Estimates from a network trained on simulations (not simulated directly)

Compound & Symmetry & Case & Functional & Formation enthalpy [eV] \\
\hline
K2BiNi3O8 & P21/c & neutral K vacancy, K-rich & ML-r²SCAN+U & 4.07 \\
BiSr2BaO6 & P2_1/c & point defect V_{O}^{0}, O-rich limit & ML-DFT-r2SCAN & -0.34 \\
C10H10Cl2 & C2/m & point defect V_{H}^{0}, H-rich limit & ML-r²SCAN+rVV10 & 1.84 \\
Ag4Tl5NaS10 & I-4 & point defect V_{Ag}^{0}, Ag-rich limit & ML-r²SCAN+rVV10 & 1.13 \\